Estimates, from a fitted model

Columns: ML-estimated shear modulus [gigapascals]; ML-estimated volume per atom [Å³]
Cu₂Ga₀.₂Ge₀.₈Se₃ | 23, 21.7
YbAsS4 | 17, 23.3
ZrSi₀.₉C₀.₁O₄ (I4₁/amd) | 100, 10.84
Ti₀.₉₇Al₀.₀₃ | 47, 17.50
Hf₃PtC₂ | 110, 14.50
TmPdSi₅ | 52, 17.09
Sr₂SmAlSnO₇ | 80, 12.89
Ga₄C₃ | 90, 12.69
TaCrS₄ | 32, 18.54
Sc₂MoO₆ | 69, 11.56
YBrO | 27, 20.2
NdTi₂Cd | 31, 22.1
SmTi₂Fe₁₀ | 63, 13.70
V5Ga3 | 78, 14.23
Co0.37Cu0.63Pt3 (Pm-3m) | 80, 14.22
Ti₂InO₀.₁₄N₀.₈₆ | 80, 14.26
CaDy2Al2O7 | 110, 10.91
NTiF7 | 8, 14.31
Al2InN3 | 100, 11.89
CaGa₂Pd₅ | 46, 15.94
Ca2TiGeO6 | 110, 10.70
strontium arsenide (Sr₃As₂) | 20, 32.3
Ba3Si2 | 15, 36.1
GeC₀.₉₆₇Zn₀.₀₅Ni₀.₀₁₅ (P6₃mc) | 120, 12.82